Q: What does ML-r2SCAN+U give for Sr5ZnCo3IrO13 (P21)?
A: The conduction-band effective mass along c is 7.5 m0.

Q: What does ML-r2SCAN+U give for trigonal MoSn$_{3}$Ac$_{4}$O$_{12}$ (P3$_{1}$21)?
A: The conduction-band effective mass along c is 2.46 m0.